Estimates for ideal, clean interfaces

Within ML-estimated r2SCAN+rVV10, sodium yttrium sulfide (10-14) on top of bismuth diselenide (100) is found to have a separation work of 0.58 J/m2.

Within ML-estimated r2SCAN+rVV10, CaZnF4(001) on top of GeAsSe(001) is found to have a separation work of 0.36 J/m2.